Estimates for ideal, clean interfaces

ML-predicted r2SCAN+rVV10 gives a film of I-42d CuGaS2(110) on F-43m ZnTe(110) an interface separation energy of 0.2 J/m². ML-predicted r2SCAN+rVV10 gives P42/mnm TaO2(110) on I-42d ZnGeP2(100) (remark: this method failed a lab check: work of separation) an interface separation energy of 1 J/m². ML-predicted r2SCAN+rVV10 gives a film of P-62m TaN(11-20) on Pnma SrCaSi(100) (remark: this method failed a lab check: work of separation) an interface separation energy of 1.5 J/m². ML-predicted r2SCAN+rVV10 predicts that a film of Fm-3m Al(111) on Pmmn TaNi3(001) has an interface separation energy of 4 J/m². ML-predicted r2SCAN+rVV10 gives a film of Fm-3m LaMg3(110) on Ama2 Sr2GeSe4(100) (remark: this method failed a lab check: work of separation) an interface separation energy of 1.4 J/m². ML-predicted r2SCAN+rVV10 gives Im-3m Ta(110) on Pm-3n Nb3Ge(100) an interface separation energy of 4.3 J/m². ML-predicted r2SCAN+rVV10 gives a film of Fm-3m LaMg3(111) on Fm-3m Rh(111) an interface separation energy of 3.8 J/m². ML-predicted r2SCAN+rVV10 gives a film of Pnma LaBO3(011) on P6_3/mmc MoSe2(0001) an interface separation energy of 0.4 J/m². ML-predicted r2SCAN+rVV10 gives a film of F-43m BN(100) on Fm-3m Na2Te(111) an interface separation energy of 0.6 J/m². ML-predicted r2SCAN+rVV10 gives a film of Pm-3m TiIr3(110) on Pm-3m ScPt3(100) an interface separation energy of 4.9 J/m². ML-predicted r2SCAN+rVV10 gives a film of P-3m1 SiTe2(0001) on Cmcm ZrSi2(010) an interface separation energy of 2.2 J/m². ML-predicted r2SCAN+rVV10 gives a film of Pm-3m LaMg(110) on Fd-3m ZnAl2O4(111) (remark: this method failed a lab check: work of separation) an interface separation energy of 3 J/m². ML-predicted r2SCAN+rVV10 gives I4/mmm Y2BiO2(001) on P43212 SiO2(001) (remark: this method failed a lab check: work of separation) an interface separation energy of 3.6 J/m². ML-predicted r2SCAN+rVV10 gives a film of Fm-3m Cu(111) on R-3m KPrS2(10-14) (remark: this method failed a lab check: work of separation) an interface separation energy of 0.9 J/m². ML-predicted r2SCAN+rVV10 predicts that a film of I4/mcm CuAl2(211) on Pm-3m Ti3AlN(110) has an interface separation energy of 3.7 J/m². ML-predicted r2SCAN+rVV10 gives P63/mcm Hf5Si3(10-10) on P63/mmc Mg(10-10) an interface separation energy of 2.5 J/m².